According to ML-r2SCAN+rVV10, Rb₃InOS₂ in C2/m has a m$_{h}$* of 6.2 m0.
At the ML-r2SCAN+rVV10 level, trigonal CsMgSbCl$_{6}$ in P312, No. 149 shows a m$_{h}$* of 16.2 m0.
At the ML-r2SCAN+rVV10 level, Pb(NH3)2I2 in C2/m shows a m$_{h}$* of 0.95 m0.
According to ML-r2SCAN, monoclinic KCaWReO$_{8}$ in P2/c, No. 13 has a m$_{h}$* of 7.0 m0.